Surrogate-model predictions

Within ML-HSE06, substitutional Al on the Zr site next to the F interstitial in HfZrO4 [Pc] (an ordered alloy) is found to have a charge-conserving binding energy for Al_Zr(-1) + F_i(-1) → Al_Zr–F_i(-2) of 0.19 eV. A nearest-neighbor pair of interstitial potassium and a sulfur atom occupying an oxygen site in rhombohedral LaAlO3 was studied in estimated HSE06, where its binding energy (positive if they attract) (S_O(0) + K_i(+1) → S_O–K_i(+1)) equals 0.14 eV. C on P's site next to interstitial C in zinc-blende InP [F-43m] was studied in estimated HSE06, where its binding energy (positive if they attract) (C_P(-1) + C_i(0) → C_P–C_i(-1)) equals 1.16 eV. Within ML-HSE06, Si at an interstitial site and a single Ge atom replacing Si side by side in beta-Si3N4 [P63/m] (remark: shallow levels aren't counted) is found to have a 0/-1 charge-state transition energy above the VBM of 4.53 eV. A complex of Fe at a Hf site and O at a Hf site in monoclinic HfO2 [P21/c] was studied in ML-estimated HSE06, where its binding energy with the Fermi level at the conduction band's bottom equals -0.85 eV. Niobium hopping via vacancies in SiC [F-43m] (3C, on C's site, paired with a vacancy of C, charge -2) was studied in ML-r2SCAN, where its migration barrier equals 4.49 eV. The nearest-neighbour configuration of Y occupying one Al site and one S atom in place of a host O atom in α-Al2O3 was studied in ML-HSE06, where its binding energy of the complex formed via S_O(0) + Y_Al(0) → S_O–Y_Al(0) equals 0.15 eV. Hf on Si's site next to Na on Si's site in α-quartz SiO2 was studied in ML-HSE06, where its fixed-charge binding energy for Hf_Si(0) + Na_Si(0) → Hf_Si–Na_Si(0) equals 1.21 eV. The Si_Ga substitutional defect with an empty Ga lattice site as its nearest neighbour in hexagonal GaN was studied in estimated HSE06 (remark: shallow levels aren't counted), where its thermodynamic 0/-1 level above the valence band equals 1.49 eV. A C_Al substitution next to Ca on the Al site in wurtzite AlN [P63mc] was studied in surrogate HSE06, where its pair binding energy for a Fermi level at mid-gap equals 1.19 eV. Within ML-estimated HSE06, interstitial O directly beside the C_O substitutional defect in bixbyite In2O3 (remark: shallow levels aren't counted) is found to have a transition level above valence band (+5/+4) of 0.57 eV. Within estimated HSE06, the C_i-Cr_i complex in diamond cubic Si [Fd-3m] is found to have a binding energy with the Fermi level at mid-gap of 1.64 eV. Within ML-r2SCAN, As on Mo moving with a neighbouring V_Mo in Mo [Im-3m] (bcc) is found to have a rate-limiting migration barrier of 1.56 eV. Vanadium hopping between interstitial positions in zinc-blende gallium monophosphide (+2 charge state) was studied in ML-DFT-r2SCAN, where its migration barrier equals 1.46 eV. Within ML-estimated HSE06, a complex of W substituting for Be and an extra, interstitial Cu atom in wurtzite BeO [P63mc] is found to have a binding energy at E_F = mid-gap of 0.03 eV. A N interstitial defect adjacent to a vanadium interstitial defect in hexagonal La2O3 [P-3m1, #164] was studied in estimated HSE (remark: shallow levels aren't counted), where its transition level above valence band (0/-1) equals 4.38 eV. An O_N substitution next to a Na_i interstitial in orthorhombic Si2N2O was studied in surrogate HSE06, where its pair binding energy at total charge -2 equals 2.08 eV. Within ML-DFT-HSE06, Ca on B's site next to interstitial vanadium (V, which isn't a vacancy) in BN [F-43m] (remark: shallow levels aren't counted) is found to have a (+1/0) level's depth below the conduction band minimum of 1.97 eV. Within ML-HSE06, Sc on Ti's site next to a vacancy of O in anatase TiO2 is found to have a fixed-charge binding energy for Sc_Ti(0) + v_O(+2) → Sc_Ti–v_O(+2) of -0.05 eV. Within ML-predicted r2SCAN, the interstitial Pt atom in the 0 charge state in GeO2 [P42/mnm] (rutile) is found to have an activation energy for migration of 0.78 eV. The nearest-neighbour pair of one Cu atom in an interstitial position and N on the O sublattice in monoclinic Ga2O3 was studied in ML-predicted HSE06, where its binding energy (attraction positive) for N_O(0) + Cu_i(+1) → N_O–Cu_i(+1) equals 0.75 eV. Within ML-predicted HSE06, a single Zn atom replacing C and one Ge atom in place of a host C atom side by side in diamond is found to have a pair binding energy for a Fermi level at mid-gap of 0.99 eV. Interstitial Sb diffusion in MgO [Fm-3m] (rock-salt, charge +3) was studied in ML-r2SCAN, where its hopping barrier for long-range diffusion equals 2.06 eV. The nearest-neighbour configuration of one Zn atom in place of a host Sn atom and C occupying one O site in rutile SnO2 was studied in ML-estimated HSE06, where its binding energy (positive if they attract) (C_O(+6) + Zn_Sn(-1) → C_O–Zn_Sn(+5)) equals 4.7 eV. Within ML-predicted HSE06, one Hf atom in place of a host Zn atom adjacent to the Be_Zn substitutional defect in zinc-blende ZnSe is found to have a binding energy for Be_Zn(0) + Hf_Zn(+1) → Be_Zn–Hf_Zn(+1) of 0.14 eV. Interstitial Hf diffusion in GaAs [F-43m] (zinc-blende, charge +4) was studied in estimated r2SCAN, where its energy barrier for diffusion (excluding formation) equals 2.15 eV. Within ML-estimated r2SCAN, Sb_int carrying total charge +3 in AlAs [F-43m] (zinc-blende) is found to have a hopping barrier for long-range diffusion of 1.68 eV. Within ML-predicted HSE06, the first-neighbour pair formed by the Sn_Ti substitutional defect and substitutional Ga on the Sr site in antiferrodistortive SrTiO3 is found to have a binding energy of the +1 complex of -0.02 eV. In on the Zr sublattice in the first coordination shell of Cd on the Zr sublattice in baddeleyite (ZrO2) was studied in estimated HSE06, where its stabilization energy of the pair in Cd_Zr(0) + In_Zr(-1) → Cd_Zr–In_Zr(-1) equals 0.52 eV.